Neural-network predictions for materials that may not exist (not simulated directly):

Crystal, Method, Remark, Hole barrier from the film into the substrate [eV]
La2Pd2O5 (110)/CaF2 (110) heterointerface, ML-r²SCAN+rVV10 with HSE06 band edges, -, 4.18
"Pmc21 AlGaN2(100) [wurtzite (11-20)] on P63mc ZnS(10-10) [4H polytype], fit 3", ML-r²SCAN+rVV10 with HSE06 band edges, -, -0.54
InSiTe3 (0001)/BaMg2Sb2 (0001) heterointerface, ML-r²SCAN+rVV10 with HSE06 band edges, -, -0.85
cubic ZrO2 (111)/Sr3P4 (010) heterointerface, ML-r²SCAN+rVV10 with HSE06 band edges, -, -3.62
"Si (100)/PbZrO3 (001) heterointerface, fit 2", ML-r²SCAN+rVV10 with HSE06 band edges, -, 2.55
Pnma YAlO3(100) on R-3m KDyS2(10-14), ML-r²SCAN+rVV10 with HSE06 band edges, 4f levels left out, -2.26
K2PtCl6 (111)/LaOF (001) heterointerface, ML-r²SCAN+rVV10 with HSE06 band edges, -, -1.03
P42/mnm TiO2(100) on I-43d Bi4Ge3O12(110), ML-r²SCAN+rVV10 with HSE06 band edges, -, 0.03